# A fitted model's guesses

Calculations on Ca2Ir2Ge (Immm, No. 71) with ML-r²SCAN+rVV10 yield a volume of 20.0 Å^3/atom.